ZrCa4N4(001) [#2], from the bulk band edges
functional: ML-HSE06
ionization potential: 2.52 eV